Properties predicted by machine learning for known or invented materials.

Calculations on La₂PdAs₂ [P6₃/mmc] with ML-r2SCAN+rVV10 yield a Drude plasma energy ħΩ_p of 1.1 eV.
With ML-DFT (r2SCAN), we obtain for SrAl₂In [Cmcm] an E_f of -0.3 eV atom⁻¹.
With ML-DFT (r2SCAN), we obtain for a (1 1 2)-oriented surface of V₃Pt₂Si₂Ag₃ [I4/mmm] a work function Φ of 4.4 eV.
With ML-hybrid DFT (HSE06), we obtain for N vacancy in Zn3BN3 [P63/m] (remark: further charges may be stable) an ε(1+/0) − Ev of 2.1 eV.